Approximate values: calculated results with some random noise added.

Question: For a vacancy–Li defect pair (V_Si–Li_i) in alpha-quartz silica (remark: the host may rearrange around v_Si–Li_i(+1); the host may rearrange around v_Si–Li_i(0)), what is the charge-state transition level (+1/0) referenced to the VBM in approximate PBE0? Answer: about 2.71 eV.
Approximate r2SCAN meta-GGA | Sn on In's site next to a vacancy of In in CuAu-I ordered InGaAs2 (P-4m2, an ordered alloy) (remark: Sn_In–v_In can rearrange into a lower defect) | ΔE relative to the closest pair (lowest found, q = -2, d = 5.87 Å) | 0.2 eV
Approximate r²SCAN+rVV10 with HSE06 band edges | LuMg(100) on 4H SiC(11-20) (remark: this method failed a lab check: a barrier's change between two metals on one substrate) | barrier height ΦBn | 1.9 eV
For a Cl–P defect pair (Cl_C–P_Si) in 4H-silicon carbide, the approximate HSE06 hybrid DFT binding energy Eb for Fermi level in the middle of the gap (> 0 is attractive) is -0.12 eV.
Approximate HSE06 hybrid DFT energy to transfer the dopant from the Si0.75Ge0.25 interior to the interface for gallium occupying Ge or Si lattice sites at the interface of Si0.75Ge0.25 on (110)-oriented silicon (areal density 1.19 × 10¹⁴ cm⁻²) (remark: the alloy is an ordered stand-in): about 0.0 eV.
The approximate HSE06 hybrid DFT value of the binding energy Eb for (N_O–V_Zn)^{+1} formed from N_O^{0} + V_Zn^{+1} (> 0 is attractive) for N on O's site next to a vacancy of Zn in InGaZnO4 (P2/m, an ordered alloy) (remark: the host may rearrange around N_O–v_Zn(+1); N_O–v_Zn can rearrange into a lower defect; the host may rearrange around v_Zn(+1); a lower state of v_Zn(+1) may be missing) is about 3.3 eV.
System: a F–H defect pair (F_O–H_i) in wurtzite beryllium oxide; functional: approximate HSE06 hybrid DFT; metastable charge-state transition level (-2/-3) under the CBM: about -0.11 eV.
